Estimates, from a fitted model

# ML-estimated isotropic shear modulus [GPa]; ML-estimated hardness [GPa]; ML-estimated melting point [K]; ML-estimated Debye temperature Θ_D [K]
Zn0.555Co0.185Mn0.18Mg0.08Al1.99O4: 103 13.3 2046 752
La2NbO8Ta: 59 5.8 2082 392
CuRhNi: 71 1.94 1413 381
AlC4SiV6: 137 6.2 2289 719
Cu2Ga0.05Ge0.95S3: 29.4 3.38 1090 320
Ge4HoMn: 61 5.5 1228 332
K0.11Eu0.89Mn2As2: 31.1 3.58 1536 249
O13Sr3Ti4: 83 7.5 1875 526
Ti3Si0.21Ge0.79C2: 133 2.90 2467 729
AsCr2O8Ta: 99 12.3 1903 559
CCo2Ga2Y: 66 6.3 1404 393
ClF6K3 (P21/c, No. 14): 8.8 0.73 554 230
Br5N2: 5.1 0.57 270 125
CsI2Rb: 6.1 0.139 850 116
Ta1.5Ti1.5AlC2: 139 6.4 2666 550
Cl6Ga4O9: 14.9 2.49 546 251
SSb: 15.5 1.00 866 202
Sr3Bi4O9: 25.3 3.29 1309 242
Cs0.95Rb0.05MnF3: 28.3 1.60 1174 320
Ba2HgN2: 21.8 2.58 1201 196
NbO8PTe2: 37.3 5.7 1146 346
Mg2Si0.49Sn0.5Bi0.0075Sb0.0025: 39.6 4.06 1183 427
Dy0.3Er0.7Te: 25.3 1.76 2010 181
Mg2Si0.49Sn0.15Pb0.35Bi0.01 (Fm-3m, No. 225): 37.3 3.77 1100 377